# Surrogate-model predictions for possibly hypothetical materials

bilayer NbFeTe2 by ML-r2SCAN+rVV10 (remark: this method failed a lab check) → work of adhesion 0.356 J m⁻²
GeS homobilayer by ML-r2SCAN+rVV10 (remark: this method failed a lab check) → work of adhesion 0.461 J m⁻²
bilayer LaOI by ML-r2SCAN+rVV10 (remark: this method failed a lab check) → work of adhesion 0.257 J m⁻²
BaSbSe2F homobilayer by ML-r2SCAN+rVV10 (remark: this method failed a lab check) → work of adhesion 0.332 J m⁻²
bilayer AgCrGe2S6 by ML-r2SCAN+rVV10 (remark: this method failed a lab check) → work of adhesion 0.283 J m⁻²
MnBi2Te2S2 homobilayer by ML-r2SCAN+rVV10 (remark: this method failed a lab check) → work of adhesion 0.305 J m⁻²
VNi2Nb3 homobilayer by ML-r2SCAN+rVV10 (remark: this method failed a lab check) → work of adhesion 0.387 J m⁻²
CuInP2S6 homobilayer by ML-r2SCAN+rVV10 (remark: this method failed a lab check) → work of adhesion 0.268 J m⁻²
NpCoSe4 homobilayer by ML-r2SCAN+rVV10 (remark: this method failed a lab check) → work of adhesion 0.412 J m⁻²
bilayer SnSb2Te4 by ML-r2SCAN+rVV10 (remark: this method failed a lab check) → work of adhesion 0.326 J m⁻²
Cu2WS4 homobilayer by ML-r2SCAN+rVV10 (remark: this method failed a lab check) → work of adhesion 0.274 J m⁻²
Mo6AgTe6 homobilayer by ML-r2SCAN+rVV10 (remark: this method failed a lab check) → work of adhesion 0.348 J m⁻²
bilayer SrBr2 (space group 166) by ML-r2SCAN+rVV10 (remark: this method failed a lab check) → work of adhesion 0.219 J m⁻²
CuTeBr homobilayer by ML-r2SCAN+rVV10 (remark: this method failed a lab check) → work of adhesion 0.318 J m⁻²
bilayer MnP2F12 by ML-r2SCAN+rVV10 (remark: this method failed a lab check) → work of adhesion 0.189 J m⁻²
ThNBr homobilayer by ML-r2SCAN+rVV10 (remark: this method failed a lab check) → work of adhesion 0.368 J m⁻²
Ta2Te homobilayer by ML-r2SCAN+rVV10 (remark: this method failed a lab check) → work of adhesion 0.524 J m⁻²
bilayer La2I5 by ML-r2SCAN+rVV10 (remark: this method failed a lab check) → work of adhesion 0.222 J m⁻²
NiGa2S4 homobilayer by ML-r2SCAN+rVV10 (remark: this method failed a lab check) → work of adhesion 0.271 J m⁻²
As2O3 homobilayer by ML-r2SCAN+rVV10 (remark: this method failed a lab check) → work of adhesion 0.285 J m⁻²
ZrO2 homobilayer by ML-r2SCAN+rVV10 (remark: this method failed a lab check) → work of adhesion 0.399 J m⁻²
TiNBr homobilayer by ML-r2SCAN+rVV10 (remark: this method failed a lab check) → work of adhesion 0.245 J m⁻²
KGa3H3O3 homobilayer by ML-r2SCAN+rVV10 (remark: this method failed a lab check) → work of adhesion 0.295 J m⁻²
bilayer TaNi2SSe by ML-r2SCAN+rVV10 (remark: this method failed a lab check) → work of adhesion 0.368 J m⁻²